These calculated values have been blurred a little, so none is exact

Within approximate HSE06, the La-F pair (La_Hf–F_O) in monoclinic HfO2 [P2_1/c, No. 14] is found to have a binding energy (positive if they attract) (F_O(+1) + La_Hf(-1) → F_O–La_Hf(0)) of 0.06 eV.
Within approximate HSE06, the vacancy-Li pair (V_Mg–Li_Mg) in MgO [Fm-3m, No. 225] is found to have a binding energy (positive if they attract) (Li_Mg(-1) + v_Mg(0) → Li_Mg–v_Mg(-1)) of 0.24 eV.
Within approximate HSE06, the vacancy-Ga pair (V_C–Ga_Si) in 4H-CSi [P6_3mc, No. 186] is found to have a binding energy (positive if they attract) (Ga_Si(-1) + v_C(+1) → Ga_Si–v_C(0)) of 1.13 eV.
Within approximate HSE06, the vacancy-C pair (V_Al–C_Al) in corundum (Al2O3) (remark: v_Al can rearrange into a lower defect) is found to have a binding energy (positive if they attract) (between neutral defects) of 5.53 eV.
The H-Zn pair (H_i–Zn_In) in zinc blende InP was studied in approximate HSE06, where its binding energy (positive if they attract) (Fermi level at the conduction band's bottom) equals 0.49 eV.
The Mn-Ca pair (Mn_Ga–Ca_Ga) in wurtzite GaN [P6_3mc, No. 186] was studied in approximate HSE06, where its binding energy (positive if they attract) (Ca_Ga(0) + Mn_Ga(+1) → Ca_Ga–Mn_Ga(+1)) equals 1.46 eV.
Within approximate HSE06, C on O's site next to interstitial F in monoclinic ZrO2 [P21/c] (remark: C_O–F_i(+3) can rearrange into a lower defect; C_O–F_i can rearrange into a lower defect; the host may rearrange around C_O(+4); F_i can rearrange into a lower defect) is found to have a binding energy (positive if they attract) (C_O(+4) + F_i(-1) → C_O–F_i(+3)) of 2.56 eV.
The Ge-C pair (Ge_Si–C_N) in β-N4Si3 [P6_3/m, No. 176] was studied in approximate HSE06 (remark: some electrons of C_N–Ge_Si(-3) may be the host's own), where its binding energy (positive if they attract) (C_N(-1) + Ge_Si(-2) → C_N–Ge_Si(-3)) equals -1.21 eV.
The Li-Ga pair (Li_i–Ga_Si) in Si-I was studied in approximate HSE06, where its binding energy (positive if they attract) (Fermi level at mid-gap) equals 0.27 eV.
The Y-N pair (Y_Sn–N_O) in α-OSn was studied in approximate HSE06 (remark: N_O–Y_Sn(0) has rearranged away from the named sites), where its binding energy (positive if they attract) (N_O(-1) + Y_Sn(+1) → N_O–Y_Sn(0)) equals 0.53 eV.
Within approximate HSE06, the N-C pair (N_B–C_B) in h-BN [P6_3/mmc, No. 194] (remark: some electrons of C_B–N_B(-2) may be the host's own; the host may rearrange around N_B(-1)) is found to have a binding energy (positive if they attract) (Fermi level at the conduction band's bottom) of 1.92 eV.
Within approximate HSE06, S on As's site next to Te on As's site in zinc-blende GaAs [F-43m] is found to have a binding energy (positive if they attract) (S_As(+1) + Te_As(+1) → S_As–Te_As(+2)) of -0.62 eV.
The Ti-Al pair (Ti_Ga–Al_Ga) in beta-Ga2O3 was studied in approximate HSE06, where its binding energy (positive if they attract) (Al_Ga(0) + Ti_Ga(+1) → Al_Ga–Ti_Ga(+1)) equals 0.06 eV.
Within approximate HSE06, the O-Ga pair (O_N–Ga_Al) in wurtzite AlN [P6_3mc, No. 186] is found to have a binding energy (positive if they attract) (Ga_Al(0) + O_N(+1) → Ga_Al–O_N(+1)) of -0.05 eV.
Within approximate HSE06, the H-Y pair (H_i–Y_Zr) in HfO4Zr [Pc, No. 7] (an ordered alloy) is found to have a binding energy (positive if they attract) (Fermi level at the conduction band's bottom) of 0.4 eV.
Within approximate HSE06, C on O's site next to interstitial H in bixbyite In2O3 [Ia-3] is found to have a binding energy (positive if they attract) (between neutral defects) of 0.9 eV.
Within approximate HSE06, the vacancy-Li pair (V_In–Li_Zn) in GaInO4Zn [P2/m, No. 10] (an ordered alloy) (remark: Li_Zn–v_In(0) can rearrange into a lower defect; the host may rearrange around Li_Zn–v_In(0); Li_Zn–v_In can rearrange into a lower defect; the host may rearrange around v_In(0)) is found to have a binding energy (positive if they attract) (between neutral defects) of 1.1 eV.